Estimates for ideal, clean interfaces

With estimated r2SCAN+rVV10, we obtain for Fm-3m Xe(100) on Pn-3m Cu2O(111) a work of interfacial separation of 0.25 J/m2.

Calculations on trigonal BaMg2As2 (0001) deposited on cubic AlP (111)A with estimated r2SCAN+rVV10 yield a work of interfacial separation of 1.17 J/m2.

Calculations on orthorhombic BaPd (010) deposited on orthorhombic CsS (011) with estimated r2SCAN+rVV10 (remark: this method failed a lab check: work of separation) yield a work of interfacial separation of 0.4 J/m2.

With estimated r2SCAN+rVV10, we obtain for tetragonal Cu2HgGeS4 (110) deposited on tetragonal Sr2TiO4 (001) a work of interfacial separation of 0.61 J/m2.

With estimated r2SCAN+rVV10, we obtain for cubic GaSb (100) deposited on tetragonal CdSiAs2 (101) a work of interfacial separation of 0.75 J/m2.

Calculations on Fd-3m PrPt2(100) on F-43m GaAs(100) with estimated r2SCAN+rVV10 (remark: this method failed a lab check: work of separation) yield a work of interfacial separation of 2.75 J/m2.

With estimated r2SCAN+rVV10, we obtain for cubic MgRh2O4 (110) deposited on hexagonal CaTa4O11 (10-12) a work of interfacial separation of 2.32 J/m2.

With estimated r2SCAN+rVV10, we obtain for perovskite Ti3AlC (111) deposited on ε-GaSe (0001) (remark: this method failed a lab check: work of separation) a work of interfacial separation of 1.24 J/m2.

Calculations on Pnma YScO3(100) on Fm-3m AgCl(100) with estimated r2SCAN+rVV10 yield a work of interfacial separation of 0.86 J/m2.

With estimated r2SCAN+rVV10, we obtain for fcc Co (111) deposited on hexagonal LaSeF (0001) (remark: this method failed a lab check: work of separation) a work of interfacial separation of 1.01 J/m2.

Calculations on Fm-3m K2Pt(110) on Ia-3 Gd2O3(110) with estimated r2SCAN+rVV10 yield a work of interfacial separation of 1.49 J/m2.

With estimated r2SCAN+rVV10, we obtain for bcc Nb (110) deposited on hexagonal Ni3N (11-21) a work of interfacial separation of 4.93 J/m2.

Calculations on tetragonal Zr2Si (001) deposited on orthorhombic PbBr2 (100) with estimated r2SCAN+rVV10 (remark: this method failed a lab check: work of separation) yield a work of interfacial separation of 2.11 J/m2.

With estimated r2SCAN+rVV10, we obtain for F-43m BP(110) on Cmcm InI(010) a work of interfacial separation of 0.81 J/m2.

With estimated r2SCAN+rVV10, we obtain for fcc Al (111) deposited on cubic RbBr (100) (remark: this method failed a lab check: work of separation) a work of interfacial separation of 0.25 J/m2.

Calculations on R-3m LiPb(11-20) on Fm-3m Co2MnSi(111) with estimated r2SCAN+rVV10 yield a work of interfacial separation of 2.39 J/m2.